| Formula | Space group | Method | Electron Fröhlich coupling constant |
|---|---|---|---|
| MgO2Sr | No. 33 | ML-r2SCAN | 2.1 |
| Cr4SnSe8 | F-43m | ML-r2SCAN | 0.14 |
| AsS4Sc | No. 14 | ML-r2SCAN+rVV10 and r2SCAN | 1.2 |
| Al2CdO7P2 | No. 155 | ML-r2SCAN | 3.5 |